Values estimated by a neural network

| Crystal | Symmetry | System | Functional | Surface energy [J/m^2] |
|---|---|---|---|---|
| Sb₁₂Br₂₁O₁₆F₇ | P2₁/m | (101) facet | ML-r2SCAN+rVV10 | 0.20 |